Estimates, from a fitted model

# ML-estimated thermal conductivity [W/(m K)]; ML-estimated modulus of elasticity [GPa]
In1.8Cu0.12Se2.88 is 1.49 39.6
Rb<sub>6</sub>GaAgTe<sub>5</sub>Se<sub>6</sub> is 0.416 23.1
Ca0.05Yb0.02Mg0.95SiN2O0.03 is 14.1 257
Er6Mo8O33 is 2.76 84
Ca<sub>1.004</sub>Mg<sub>0.982</sub>Fe<sub>0.0022</sub>Zn<sub>0.0088</sub>Mn<sub>0.003</sub>C<sub>2</sub>O<sub>6</sub> [R-3] is 5.7 119
NbAg3Te4 is 1.06 28.4
Sn<sub>0.9956</sub>Te<sub>0.3</sub>S<sub>0.7</sub> is 0.74 45.3
YAl<sub>3</sub>O<sub>6</sub> is 7.3 272